Surrogate-model predictions for possibly hypothetical materials:

| Compound | Space group | Functional | Universal anisotropy index (5G_V/G_R + K_V/K_R − 6) |
|---|---|---|---|
| LaYAuB3 | Fmmm | ML-r2SCAN | 0.71 |
| MgHg3O4 | R-3m | ML-r2SCAN | 11.9 |
| SrGdCuTe3 | Cmcm | ML-r2SCAN+rVV10 | 3.9 |
| TeS | P212121 | ML-r2SCAN+rVV10 | 2.9 |
| Y3ScSnTeC2 | P-6m2 | ML-r2SCAN | 0.070 |
| CaY2Au3 | P4/mmm | ML-r2SCAN | 0.050 |
| Ba2SrIr | Cmcm | ML-r2SCAN | 0.68 |
| ScIn2F6 | P-1 | ML-r2SCAN | 2.63 |
| Ba5Fe4Se11 | Pmn21 | ML-r2SCAN+rVV10 | 0.35 |
| Sr4Cr6CdAu2 | Pm | ML-r2SCAN | 0.54 |
| Mg3MnIr4 | Pmmm | ML-r2SCAN | 0.58 |
| Ca6Ge3SbPd2Au6 | Pm | ML-r2SCAN | 0.37 |